Estimated by a model fitted to DFT

{"formula": "Pm-3m HoRh (111)/I41/amd Mo2N (001) stack", "xc": "surrogate r²SCAN+rVV10", "work of separation [J/m²]": 3.31}
{"formula": "Ni(001) on CdF2(111) (fluorite structure)", "xc": "surrogate r²SCAN+rVV10", "remark": "this method failed a lab check: a work of adhesion's change between two substrates", "work of separation [J/m²]": 1.05}
{"formula": "P6222 NbGe2 (10-11)/P63/mmc Co (10-10) stack", "xc": "surrogate r²SCAN+rVV10", "work of separation [J/m²]": 3.42}
{"formula": "Pnma Ni3B (010)/Pmmn Cu3Al (001) stack", "xc": "surrogate r²SCAN+rVV10", "work of separation [J/m²]": 4.81}
{"formula": "Fm-3m ScAs (100)/Cmcm CaAg (001) stack", "xc": "surrogate r²SCAN+rVV10", "work of separation [J/m²]": 1.31}
{"formula": "Ta (110) deposited on Ta-terminated TaN (10−12) (tungsten carbide structure)", "xc": "surrogate r²SCAN+rVV10", "remark": "this method has passed no lab check, and failed one on pairs that react", "work of separation [J/m²]": 4.18}
{"formula": "P-3m1 Ag2F (10-10)/Pm-3m ZrIr3 (100) stack", "xc": "surrogate r²SCAN+rVV10", "work of separation [J/m²]": 2.82}
{"formula": "La(111) on YF3(010) (β-YF3 structure)", "xc": "surrogate r²SCAN+rVV10", "remark": "this method failed a lab check: a work of adhesion's change between two substrates", "work of separation [J/m²]": 0.7}
{"formula": "Im-3m Nb (100)/Fm-3m ZrO2 (110) stack", "xc": "surrogate r²SCAN+rVV10", "remark": "this method failed a lab check: work of separation", "work of separation [J/m²]": 2.19}
{"formula": "Im-3m W (100)/P63/mmc Ti2GaN (0001) stack", "xc": "surrogate r²SCAN+rVV10", "work of separation [J/m²]": 5.14}
{"formula": "I4/mcm Zr2Ni(101) on Cmcm AgCuS(100)", "xc": "surrogate r²SCAN+rVV10", "remark": "this method failed a lab check: work of separation", "work of separation [J/m²]": 2.99}
{"formula": "P-6m2 TaN (11-20)/P63/mmc Co (0001) stack", "xc": "surrogate r²SCAN+rVV10", "work of separation [J/m²]": 3.64}